Properties predicted by machine learning (not simulated directly)

We ran ML-r²SCAN shifted to the HSE06 gap on AgMgPO4 (space group P21/c) and found that its Δn at 589 nm is 0.0171.

When C₅H₉CrN₂O₈ (space group C222₁) is calculated with ML-r²SCAN+rVV10 shifted to the HSE06 gap, the Δn at 589 nm is 0.099.

We ran ML-r²SCAN shifted to the HSE06 gap on Eu(OLi)Cl (space group C2/m) and found that its Δn at 589 nm is 0.112.

We ran ML-r²SCAN shifted to the HSE06 gap on CsFeGe₃O₈ (space group P4̄2₁m) and found that its Δn at 589 nm is 0.0176.

We ran ML-r²SCAN+rVV10 shifted to the HSE06 gap on ordered CdSiAs₁.₅P₀.₅ (space group C2) and found that its Δn at 589 nm is 0.077.

We ran ML-r²SCAN shifted to the HSE06 gap on BaZrMnTe₄ (space group P1̄) and found that its Δn at 589 nm is 0.60.

We ran ML-r²SCAN+rVV10 shifted to the HSE06 gap on Cs₂AuAs (space group Cmcm) and found that its Δn at 589 nm is 1.09.

We ran ML-r²SCAN+rVV10 shifted to the HSE06 gap on ScBr₂F (space group C2/m) and found that its Δn at 589 nm is 0.157.

When NaSbI₄ (space group P2₁/c) is calculated with ML-r²SCAN+rVV10 shifted to the HSE06 gap, the Δn at 589 nm is 0.184.

We ran ML-r²SCAN+rVV10 shifted to the HSE06 gap on Bi₂SrSe₄ (space group Cmcm) and found that its Δn at 589 nm is 0.51.

We ran ML-r²SCAN+U shifted to the HSE06 gap on CdZr₂MnO₆ (space group Fddd) and found that its Δn at 589 nm is 0.047.

When Sm₂Si₄O₁₁ (space group P3̄1c) is calculated with ML-r²SCAN shifted to the HSE06 gap, the Δn at 589 nm is 0.0202.